Surrogate-model predictions

* 4H-SiC (P63mc), Au on C's site next to N on C's site: ML-HSE06 (remark: shallow levels aren't counted) transition level below conduction band (-1/-2) 0.51 eV
* o-HfO2 (No. 29), P(Hf)-La(Hf) complex: ML-estimated HSE06 binding energy (positive if they attract) (between neutral defects) 4.48 eV